Estimates, from a fitted model

ML-estimated refractive index:
Rb2NaSmF6 = 1.41
Er(TeO3)F = 1.87
Zn0.1972Hg0.7888Se0.755Sb0.259 [F-43m] = 3.33
Mn3Al2Pb6O18 = 2.69
BaSnTe3 = 3.33
Cs2LiAlBr6 = 1.72
Al1.47Ga0.53O3 = 1.79
Cs2BaS2O8 = 1.59
NaAgTeO4 = 1.86
CoBrO4 = 1.97
Al2GeSO4 [Pbcm] = 1.82
La4Dy3Ta3O18 = 2.08
Ge0.957Sn0.043O2 = 1.84
RbLa(MoO4)2 = 1.92
Cu2PdO4 = 3.05
Sr0.05Ba1.95Sm2Fe4O11 = 2.30
Sr3MoAs4 = 3.40
CaAs2S6 = 2.43
CaBe2N1.4As0.6 = 2.63
MnTe2Se2O6F6 = 1.80
MgH8N2F6 = 1.37
Sr3Ge3Fe2O12 = 1.89
HgAsH4Cl3 = 1.84
(NH4)2Zn2(TeO4)3 = 1.80